Estimates, from a fitted model

# ML-estimated compression modulus [GPa]; ML-estimated energy of formation [eV/atom]; ML-estimated average atomic volume [Å³]
VFeGa: 160 -0.25 13.15
Mg(GaH4)2: 12 0.00 13.66
Hf2SnH12C4: 26 -0.22 10.16
LiSi3BiO8: 67 -2.65 12.79
AlPd3: 170 -0.67 14.33
F11KSrZr2: 37 -3.95 14.51
Ir0.34Cu0.66O2: 130 -0.63 10.76
PrH3N2: 53 -0.74 10.26
Ag0.15Li0.85TlO2: 100 -1.18 12.54
CaTi1.1Ge0.9O5: 110 -2.93 12.07
Si7Mo3: 200 -0.43 13.41
VNiBiO5: 73 -1.78 12.92
Ba3Ge2H14: 29 -0.28 12.81
FeIn0.15Cr1.85O4: 190 -2.11 10.62
Yb4Co4Pb: 66 -0.27 20.6
cubic YRh6 (Pm-3m, no. 221): 190 -0.24 15.89